Estimates for ideal, clean interfaces

## I4/mmm In(101) on P4/nmm Ta2Se(001)
ML-estimated r²SCAN+rVV10 results
work of separation (WoS): 0.55 J m-2

## tetragonal CuAl2(110) grown on cubic YPt3(100)
ML-estimated r²SCAN+rVV10 results
work of separation (WoS): 5.2 J m-2

## cubic CdS(110) grown on B1 LiH(100)
ML-estimated r²SCAN+rVV10 results
work of separation (WoS): 0.44 J m-2

## Mg(0001) on B2O3(01−11) (trigonal boria structure)
ML-estimated r²SCAN+rVV10 results
remark: this method failed a lab check: a work of adhesion's change between two substrates
interfacial cleavage energy: 0.32 J m-2

## hexagonal Co(0001) grown on monoclinic BiSe2(100)
ML-estimated r²SCAN+rVV10 results
remark: this method failed a lab check: work of separation
work of separation (WoS): 2.32 J m-2

## Fm-3m Ca(111) on I4/mcm CuAl2(101)
ML-estimated r²SCAN+rVV10 results
work of separation (WoS): 1.86 J m-2

## 3C-Ag(111) grown on hexagonal Zr5Al3C(10-10)
ML-estimated r²SCAN+rVV10 results
work of separation (WoS): 2.5 J m-2

## tetragonal VNi3(001) grown on hexagonal MgTe(11-20)
ML-estimated r²SCAN+rVV10 results
remark: this method failed a lab check: work of separation
work of separation (WoS): 1.53 J m-2

## pyrochlore Gd2Ti2O7(100) grown on NaCl-type NaI(100)
ML-estimated r²SCAN+rVV10 results
work of separation (WoS): 0.48 J m-2

## cubic NbO(100) grown on cubic CdS(100)
ML-estimated r²SCAN+rVV10 results
remark: this method failed a lab check: work of separation
work of separation (WoS): 2.43 J m-2

## hexagonal Ta5N6(10-10) grown on orthorhombic Ca2SiO4(100)
ML-estimated r²SCAN+rVV10 results
remark: this method failed a lab check: work of separation
work of separation (WoS): 1.48 J m-2

## pyrite-type PdAs2(100) grown on tetragonal GeO2(110)
ML-estimated r²SCAN+rVV10 results
remark: this method failed a lab check: work of separation
work of separation (WoS): 1.08 J m-2

## tetragonal CoPt(001) grown on monoclinic HfO2(10-1)
ML-estimated r²SCAN+rVV10 results
remark: this method failed a lab check: work of separation
work of separation (WoS): 1.69 J m-2

## hexagonal Ru(10-10) grown on cubic NiAl(110)
ML-estimated r²SCAN+rVV10 results
work of separation (WoS): 4.27 J m-2

## hexagonal Pt2Ge(10-10) grown on rhombohedral NaInSe2(11-20)
ML-estimated r²SCAN+rVV10 results
remark: this method failed a lab check: work of separation
work of separation (WoS): 1.33 J m-2

## Pnnm PtGe2(110) on Fm-3m NdS(100)
ML-estimated r²SCAN+rVV10 results
work of separation (WoS): 1.4 J m-2